Machine-learning estimates, not calculations

compound	method	remark	result
F-43m InAs(110) on Pnma LaInO3(001)	surrogate r2SCAN+rVV10	-	interface separation energy 1.29 J m⁻²
cubic VH2(111)/CaCu5-type YCo5(10-10) interface	surrogate r2SCAN+rVV10	-	interface separation energy 2.95 J m⁻²
tetragonal Cu2WS4(001)/SiO2(001) [I-42d] interface	surrogate r2SCAN+rVV10	-	interface separation energy 0.4 J m⁻²
Fm-3m Ir(111) on Immm K2PtS2(001)	surrogate r2SCAN+rVV10	this method failed a lab check: work of separation	interface separation energy 0.69 J m⁻²
CuAu(101) on an Y2Si2O7(111) (thortveitite type) substrate	surrogate r2SCAN+rVV10	this method failed a lab check: a work of adhesion's change between two substrates	work of interfacial separation per unit area 0.71 J m⁻²
bcc Na(100)/hexagonal NiSb(10-11) interface	surrogate r2SCAN+rVV10	-	interface separation energy 1.26 J m⁻²
cubic HfN(100)/spinel ZnAl2S4(100) interface	surrogate r2SCAN+rVV10	this method failed a lab check: work of separation	interface separation energy 1.53 J m⁻²
rutile IrO2(100)/tetragonal V5Si3(110) interface	surrogate r2SCAN+rVV10	-	interface separation energy 5.57 J m⁻²
P4/mmm FePt(100) on Fm-3m BaO(100)	surrogate r2SCAN+rVV10	this method failed a lab check: work of separation	interface separation energy 0.99 J m⁻²
fcc Ag(111)/cubic ZrMo2(111) interface	surrogate r2SCAN+rVV10	-	interface separation energy 3 J m⁻²
hexagonal Ti2GaC(0001)/cubic SnTe(111) interface	surrogate r2SCAN+rVV10	this method failed a lab check: work of separation	interface separation energy 2.98 J m⁻²
Im-3m K(110) on F-43m YNiBi(110)	surrogate r2SCAN+rVV10	this method failed a lab check: work of separation	interface separation energy 0.76 J m⁻²
cubic DyH2(111)/post-perovskite CaPtO3(010) interface	surrogate r2SCAN+rVV10	this method failed a lab check: work of separation	interface separation energy 4.17 J m⁻²
trigonal SrMg2As2(0001)/hexagonal Na3As(0001) interface	surrogate r2SCAN+rVV10	-	interface separation energy 0.65 J m⁻²
cubic ThN(100)/rhombohedral HgIn(01-12) interface	surrogate r2SCAN+rVV10	-	interface separation energy 1.66 J m⁻²
TiSi2(010) [Fddd]/rhombohedral KSmS2(0001) interface	surrogate r2SCAN+rVV10	this method failed a lab check: work of separation	interface separation energy 0.3 J m⁻²